Values estimated by a neural network (not first-principles results)

[ML-r²SCAN+rVV10] (011) RbBr·2H2O surface (P2_1/c, monoclinic), from the bulk band edges: ionisation energy = 6.44 eV
[ML-HSE06 hybrid DFT] (110) Cs2Ag(SCN)3 surface (P2_1/c, monoclinic), from the bulk band edges: ionisation energy = 5.91 eV
[ML-r²SCAN+rVV10] Ca3In2As4 (Pnnm), (110) surface, from the bulk band edges: ionisation energy = 3.89 eV
[ML-r2SCAN meta-GGA] LaAsO4 (I41/amd), (101) surface, from the bulk band edges: ionisation energy = 5.61 eV
[ML-HSE06 hybrid DFT] (010) CaS surface (P2_12_12_1, orthorhombic), from the bulk band edges: ionisation energy = 5.59 eV
[ML-r2SCAN meta-GGA] Sr2LaAg5S6 (C2/m), (10-1) surface, from the bulk band edges: ionisation energy = 4.91 eV
[ML-r2SCAN meta-GGA] (21-31) MgAl2O4 surface (R3m, rhombohedral), from the bulk band edges: ionisation energy = 5.86 eV
[ML-r2SCAN meta-GGA] (31-1) Sn2Ge2O7 surface (C2, monoclinic), from the bulk band edges: ionisation energy = 6.49 eV
[ML-HSE06 hybrid DFT] (11-20) KTaF6 surface (R-3, rhombohedral), from the bulk band edges: ionisation energy = 11.38 eV
[ML-HSE06 hybrid DFT] (11-22) NiYGaF6 surface (P312, trigonal), from the bulk band edges: ionisation energy = 7.07 eV
[ML-r²SCAN+U] (061) CaLaFeO4 surface (C222_1, orthorhombic), from the bulk band edges: ionisation energy = 4.98 eV
[ML-HSE06 hybrid DFT] (10-11) Ca2GdSbO6 surface (R-3, rhombohedral), from the bulk band edges: ionisation energy = 5.29 eV
[ML-HSE06 hybrid DFT] (110) ordered Cd0.5Zn0.5SiAs2 surface (I-42m, tetragonal), from the bulk band edges: ionisation energy = 5.08 eV
[ML-r2SCAN meta-GGA] (001) AsCrO3 surface (Pnma, orthorhombic), from the bulk band edges: ionisation energy = 5.38 eV
[ML-r²SCAN+rVV10] (001) Ag2BeSnS4 surface (I-42m, tetragonal), from the bulk band edges: ionisation energy = 4.87 eV
[ML-HSE06 hybrid DFT] (11-22) CsZnP surface (P6_3/mmc, hexagonal), from the bulk band edges: ionisation energy = 3.11 eV
[ML-r2SCAN meta-GGA] (011) AlNbMoO7 surface (Pnma, orthorhombic), from the bulk band edges: ionisation energy = 8.90 eV
[ML-HSE06 hybrid DFT] LuGa3O6 (P21/c), (001) surface, from the bulk band edges: ionisation energy = 7.84 eV
[ML-HSE06 hybrid DFT] MgIn2SnN4 (Pc), (10-1) surface, from the bulk band edges: ionisation energy = 5.76 eV
[ML-r²SCAN+U] C9H12O8Zn (P-1), (1-10) surface, from the bulk band edges: ionisation energy = 6.18 eV
[ML-r²SCAN+rVV10] (100) Li3Se4 surface (C2/m, monoclinic), from the bulk band edges: ionisation energy = 5.06 eV
[ML-r²SCAN+rVV10] cobaltite (CoAsS), (010) slab, from the bulk band edges: ionisation energy = 5.79 eV
[ML-r2SCAN meta-GGA] (0001) Pb2CaMoO6 surface (R-3, rhombohedral), from the bulk band edges: ionisation energy = 4.75 eV
[ML-r²SCAN+U] (110) WGe2S6 surface (C2/c, monoclinic), from the bulk band edges: ionisation energy = 5.70 eV